GeAl9Zn3 in C2/m by ML-r2SCAN meta-GGA → density of states at the Fermi level 0.354 per eV per atom